Estimated by a model fitted to DFT

the tetragonal Ta2Si(112)/orthorhombic NiSi(001) interface was studied in surrogate r2SCAN+rVV10, where its ideal work of separation equals 4.49 J/m2.